Estimated by a model fitted to DFT

P on Hf's site next to interstitial Fe in monoclinic HfO2 (P21/c) was studied in ML-HSE06 (remark: shallow levels aren't counted), where its charge-state transition level (+4/+3) referenced to the VBM equals 1.47 eV. O_C–Au_Si in 4H-SiC was studied in ML-estimated HSE06, where its binding energy E_b for Au_Si⁻¹ + O_C⁺² ⇌ (Au_Si-O_C)⁺¹ (> 0 is attractive) equals 2.44 eV.